Estimates, from a fitted model

For each compound: ML-estimated forbidden gap [electron-volts]; ML-estimated bulk modulus [GPa]
In2HgO4 = 2.37 155
LiB2.85In0.15O5 = 6.13 61
RbSc(SO3)2 = 5.47 31.8
Hf2Co3Cu9SeS15 = 0.87 76
CdSe0.98S0.02 = 1.73 53
Lu2Cd0.9Zn0.1S4 = 2.52 77
Cu1.24SnAg0.76HgSe4 = 0.61 55
Pb0.96Ge0.04I2 = 2.38 15.6
Zn2W3O8 = 1.81 180
Ca3Rh2IrO9 = 0.41 161
BaFe0.25Gd0.75CuSe3 = 1.42 48.1
Y0.96Bi0.04O0.7H1.6 = 1.80 80
SnS0.71Se0.29 = 1.02 36.0
NaAsSe1.8S0.2 = 1.79 21.4
RbAlTe2 = 2.61 16.4
Sn0.01P0.99Ga = 2.24 86
Ba1.8Ca0.2CoAg1.86Se2O2 = 1.50 62
Na2NiSe2(H2O)2 = 2.63 26.1
Sr5Gd8Mn4O21 = 3.04 124
Ba2Rb0.25Cu1.75ZrS5 = 1.52 54
Ba2Ni0.99Ca0.01WO6 = 3.22 147
Sc0.87Yb0.13BO3 = 4.18 165
Mg1.16Cl0.84GeO4 = 5.66 61
Rb2AgBiBr6 = 2.10 23.4
SrZnS2 (Pmc21) = 3.28 59
Ba2GaNbO6 = 3.68 159
Rb3V2Ag3Se8 = 1.22 19.1
Bi0.8Au0.2SeF = 0.94 48.2
Ag2TiTeO2.4Se3.6 = 1.38 34.1
K2SnSe3 = 2.23 15.8
K2Li3P3O10 = 7.62 37.6
NbZnS3 = 1.18 50